Approximate values from a learned model (not first-principles results):

At the ML-r²SCAN with HSE06 band edges level, Mg vacancy in Ca3Pa2MgP6 (C2/m) (remark: further charges may be stable) shows a (+/0) level relative to the valence band maximum of 0.37 eV.

According to ML-r2SCAN, CaScBOsRh (No. 70) has a bulk modulus B of 125 GPa.

According to ML-r²SCAN+rVV10, CaSi₂B₂O₈ (No. 160) has a bulk modulus B of 142 GPa.

According to ML-r²SCAN+rVV10, BiGeS4 (P21212) has a bulk modulus B of 24.4 GPa.

According to ML-r²SCAN+rVV10, Mg7Mn16RhTe16S8 (P1) has a bulk modulus B of 44.5 GPa.

At the ML-r2SCAN level, Ca₃TaN₃ (No. 2) (at 300 kelvin) shows a lattice thermal conductivity without isotope scattering of 5.0 W/(m K).

At the ML-HSE06 with spin–orbit coupling level, In0.375Ga0.625As/Al0.625Ga0.375As0.0625Sb0.9375 on InP(001) (remark: this method failed a lab check) shows a valence band offset Ev(In₀.₃₇₅Ga₀.₆₂₅As) − Ev(Al₀.₆₂₅Ga₀.₃₇₅As₀.₀₆₂₅Sb₀.₉₃₇₅) of -0.50 eV.

According to ML-r²SCAN+rVV10, SrCaH4 (Pnma) has an enthalpy of formation of -0.68 eV/atom.

According to ML-r2SCAN, Na₄PtHf₄O₁₂ (No. 164) has a bulk modulus B of 109 GPa.

At the ML-r2SCAN level, ZrAl7Au8 (I4/mmm) shows a shear modulus of 35.5 GPa.

According to ML-r²SCAN+rVV10, Sr₂CaAs₂ (No. 72) (at 300 kelvin) has a lattice thermal conductivity without isotope scattering of 1.52 W/(m K).

At the ML model of a dielectric-dependent hybrid with spin–orbit coupling level, β-AlGaO3/β-AlIn0.25Ga0.75O3 on β-Al1.25Ga0.75O3(001) (remark: this method failed a lab check) shows a valence band offset Ev(β-AlGaO₃) − Ev(β-AlIn₀.₂₅Ga₀.₇₅O₃) of -0.05 eV.

According to an ML model of a dielectric-dependent hybrid with spin–orbit coupling, PbHfO3/Ba0.5Sr0.5TiO3 on KTa0.25Sb0.75O3(001) (remark: this method failed a lab check) has a conduction band offset Ec(Ba₀.₅Sr₀.₅TiO₃) − Ec(PbHfO₃) of -0.32 eV.

At the ML-r2SCAN level, the neutral point defect V_O in Eu₅Ta₄O₁₅ (No. 164) (O-rich conditions) shows a defect formation enthalpy ΔHf of 6.29 eV.

According to ML-r²SCAN and r²SCAN+rVV10, TlSbSe3 (Cmc21) has an ion-clamped dielectric constant of 14.2.

According to ML-r²SCAN+rVV10 with HSE06 band edges, the point defect Mg_Ga in Ag₂Ga₂TeSe₃ (No. 5) (at the defect's most favorable μ limit) (remark: further charges may be stable) has a defect formation energy with EF halfway between the VBM and CBM of 0.57 eV.